# ML estimates for known or invented materials

[ML-r2SCAN meta-GGA] cubic PRhTe [P2₁3, no. 198]: estimated gap slope with log volume = -0.74 eV
[ML-r²SCAN+rVV10] Cs2Hg3Ge2S8 [P-1]: estimated gap slope with log volume = -0.08 eV
[ML-r²SCAN+U] V2O3F [Cmcm]: estimated gap slope with log volume = 2.32 eV
[ML-r²SCAN+U] monoclinic Al₄Fe₂Hg₃O₁₂ [C2/m, no. 12]: estimated gap slope with log volume = -1.81 eV
[ML-r2SCAN meta-GGA] CdS₄Sc₂ thiospinel: estimated gap slope with log volume = 1.55 eV
[ML-r²SCAN+rVV10] monoclinic As₂H₈LiNO₈ [P2₁/c, no. 14]: estimated gap slope with log volume = -2.02 eV
[ML-r²SCAN+rVV10] C8H12INO3 [P1]: estimated gap slope with log volume = 0.70 eV
[ML-r²SCAN+U] monoclinic Cl₂F₆K₂Mo₃ [P2₁/c, no. 14]: estimated gap slope with log volume = -0.81 eV
[ML-r2SCAN meta-GGA] Ba2CaGd6S4O8 [C2]: estimated gap slope with log volume = 0.20 eV
[ML-r2SCAN meta-GGA] rhombohedral ordered SrSi₀.₈Ge₁.₂O₅ [R3c, no. 161]: estimated gap slope with log volume = -6.56 eV
[ML-r2SCAN meta-GGA] rhombohedral Al₄S₈Sn [R3m, no. 160]: estimated gap slope with log volume = -1.47 eV
[ML-r2SCAN meta-GGA] trigonal CoF₆InLi [P3̄1c, no. 163]: estimated gap slope with log volume = -0.43 eV
[ML-r2SCAN meta-GGA] cubic O₆Ra₂WZn [Fm3̄m, no. 225]: estimated gap slope with log volume = 0.04 eV
[ML-r²SCAN+rVV10] Cs4HgI6 [P4/mnc]: estimated gap slope with log volume = 1.18 eV
[ML-r²SCAN+U] Mn3GeO6 [R3]: estimated gap slope with log volume = 1.67 eV